Compound	Symmetry	Functional	650 nm reflectance [%]
CrGe4V	F-43m	ML-r2SCAN	56
Ga4Ir3Sc	P4/mmm	ML-r2SCAN	55
YAu4Al2	I4/mmm	ML-r2SCAN	63
Ag6AuSn	P-6m2	ML-r2SCAN	82
AlV	P4/mmm	ML-r2SCAN	52
Ag4C3Ni	R-3m	ML-r2SCAN	56
Ni8Sc3Sn	R3m	ML-r2SCAN	61
MgV4W4Zr3	Pm	ML-r2SCAN	59
Hf3IrRh4Sc3Si2	P-3m1	ML-r2SCAN	48
Al7Ca2GaGe6Rh3Ru3	P-4m2	ML-r2SCAN	45
Ni3Rh3Sn	R-3m	ML-r2SCAN	67
Hf3NbO8Sc3	Fdd2	ML-r2SCAN	43
Ba2Bi4LiMg3	P-4m2	ML-r2SCAN+rVV10	36
La6NiPdPt2	R3	ML-r2SCAN	59
Co3O12V4	Im-3	ML-r2SCAN+U	26
Fe4In3Si	Pmm2	ML-r2SCAN	54
AlCo2In3Mn4Sr6	R3m	ML-r2SCAN	54
C3Mn2Nb6P2	C2/m	ML-r2SCAN	55
Ni3PtSn4Y2	P-4m2	ML-r2SCAN	51
Pt4Sc2YZr	P4/mmm	ML-r2SCAN	62
In8YZr3	P3m1	ML-r2SCAN	54
Ho6Sb2Ta	P-62m	ML-r2SCAN+rVV10	51
NiPd2Pt6	C2/m	ML-r2SCAN+rVV10	77
AsNpSe	P4/nmm	ML-r2SCAN	46
GaGeMg5	P4/mmm	ML-r2SCAN	62
Bi6N8NbSc16	Cm	ML-r2SCAN	45
Y2MgSe3	I4/mmm	ML-r2SCAN	46
As3Lu4O2Sr2	I4/mmm	ML-r2SCAN	22
Ba4Mg7Pb6Sb2Sn	P3m1	ML-r2SCAN	46
In3Zr5	Cmmm	ML-r2SCAN	54
Rh6Sc5Si	Immm	ML-r2SCAN	53
Cu2RhTe	R-3m	ML-r2SCAN	53